# Machine-learning estimates

compound & space group & case & theory & remark & result \\
\hline
ZnBe$_{3}$Mo$_{4}$N$_{8}$ & R3m & $\mathrm{Fe_{Mo}}$ & an ML model of the study of a defect (r²SCAN, against HSE06's band edges, with one trapped carrier's self-interaction removed) & further charges may be stable & defect's formation energy in mid-gap, under the growth that favours it 1.6 eV \\
Pt$_{9}$Si$_{2}$Mn & P4/mmm & - & ML-r2SCAN & - & plasma frequency 3.4 eV \\
Fd-3m La2Hf2O7(110) on C2/c Ta2O5(111) & - & - & ML-r²SCAN+rVV10 & this method failed a lab check & work of separation 1.5 J/m² \\
ML MoSi$_{2}$N$_{4}$/Ti$_{2}$CCl$_{2}$ interface & - & - & ML-r²SCAN+rVV10 with HSE06 band edges & this method failed a lab check & electron barrier 1.4 eV \\
ML PtSe$_{2}$/TaSe$_{2}$ interface & - & - & ML-r²SCAN+rVV10 & - & unrelaxed work of separation 0.3 J/m² \\
Ba$_{2}$ScCu$_{4}$O$_{8}$ & Cmmm & - & ML-r2SCAN & - & bulk modulus 120 GPa \\
ZnSe/Al0.875Ga0.125As0.875Sb0.125 on GaAs(001) & - & - & ML-HSE06 with spin–orbit coupling & this method failed a lab check & electron barrier from the first layer into the second 0.1 eV \\
CsLaZnSe$_{3}$ & Pmmm & at 300 K & ML-r²SCAN+rVV10 & - & isotopically pure lattice thermal conductivity 1.2 W/(m K) \\
NaCaPO4 & Cmcm & - & ML-r2SCAN & - & hole mass 2.9 m_e \\
ML Sb$_{2}$Te$_{3}$/Ca$_{2}$N interface & - & - & ML-r²SCAN+rVV10 with HSE06 band edges & this method failed a lab check & electron barrier -0.3 eV \\
LuBaO$_{4}$ & I4$_{1}$/a & - & ML-r2SCAN & - & hole mass 5 m_e \\
SrCdO2 & Pnma, orthorhombic & - & ML-r2SCAN & - & mean linear thermal expansion at 300 K 13 ppm/K \\